ML-r2SCAN+rVV10 predicts that monolayer ZrS3 on RuAl(110) has an unrelaxed work of separation W_sep of 3.35 J m⁻².

ML-r2SCAN+rVV10 with HSE06 band edges predicts that the YSF(10-10) [P6_3/mmc]/K3AuO(110) [Pm-3m] interface has a valence band offset E_v(YSF) − E_v(K3AuO) of -2.77 eV.